Machine-learning estimates, not calculations

Q: What does ML-HSE06 give for a defect pair of a hafnium atom occupying a silicon lattice site and a niobium atom occupying a silicon lattice site (HfSi–NbSi) in beta-N₄Si₃ (P6₃/m, No. 176) (remark: shallow levels aren't counted)?
A: The (-2/-1) level relative to the valence band maximum is 4.89 eV.